Surrogate-model predictions for possibly hypothetical materials (not simulated directly):

1. As4AuCa2Ir [Pm]: ML-r2SCAN meta-GGA bulk resistivity times mean free path along the axis where the product is largest 67 ×10⁻¹⁶ Ω m²
2. Hf2Se3 [Cmcm]: ML-r2SCAN meta-GGA bulk resistivity times mean free path along the axis where the product is largest 82 ×10⁻¹⁶ Ω m²
3. Cd4Si2Th3 [C2/m]: ML-r2SCAN meta-GGA bulk resistivity times mean free path along the axis where the product is largest 51 ×10⁻¹⁶ Ω m²
4. CoIr5V4 [P4/mmm]: ML-r2SCAN meta-GGA bulk resistivity times mean free path along the axis where the product is largest 16 ×10⁻¹⁶ Ω m²
5. Ca2CrV6 [C2/m]: ML-r2SCAN meta-GGA bulk resistivity times mean free path along the axis where the product is largest 52 ×10⁻¹⁶ Ω m²
6. Ga4Pa2Rh3Zn [P6_3/mmc]: ML-r2SCAN meta-GGA bulk resistivity times mean free path along the axis where the product is largest 28 ×10⁻¹⁶ Ω m²
7. CuFeNi4 [Pmmm]: ML-r2SCAN meta-GGA bulk resistivity times mean free path along the axis where the product is largest 10 ×10⁻¹⁶ Ω m²
8. CdIn2Pd2 [P4/mbm]: ML-r2SCAN meta-GGA bulk resistivity times mean free path along the axis where the product is largest 16 ×10⁻¹⁶ Ω m²